Estimated by a model fitted to DFT

- Immm LiC (101)/R-3m NaLuS<sub>2</sub> (10-14) junction: estimated r2SCAN+rVV10 ideal work of separation (W<sub>sep</sub>) 0.7 J/m²
- Pm-3m NdHg (100)/P-62m Pd<sub>2</sub>Ge (10-10) junction: estimated r2SCAN+rVV10 ideal work of separation (W<sub>sep</sub>) 3.25 J/m²
- Fm-3m CaF<sub>2</sub> (110)/Fm-3m HgF<sub>2</sub> (110) junction: estimated r2SCAN+rVV10 ideal work of separation (W<sub>sep</sub>) 1.39 J/m²
- Cmcm Nb2B3(010) on P21/c MoO2(100): estimated r2SCAN+rVV10 ideal work of separation (W<sub>sep</sub>) 2.84 J/m²
- P-3m1 MgI2(0001) on Cc Cu2SiS3(010): estimated r2SCAN+rVV10 ideal work of separation (W<sub>sep</sub>) 0.2 J/m²
- R-3m PtCoO2(0001) on Pm-3m Ca3BiN(100): estimated r2SCAN+rVV10 (remark: this method failed a lab check: work of separation) ideal work of separation (W<sub>sep</sub>) 2.93 J/m²
- P4/mmm CoPt (100)/C2/c LuNbO<sub>4</sub> (110) junction: estimated r2SCAN+rVV10 (remark: this method failed a lab check: work of separation) ideal work of separation (W<sub>sep</sub>) 1.11 J/m²
- Pm-3m LaPd3(111) on I41/amd Mo2N(001): estimated r2SCAN+rVV10 ideal work of separation (W<sub>sep</sub>) 2.56 J/m²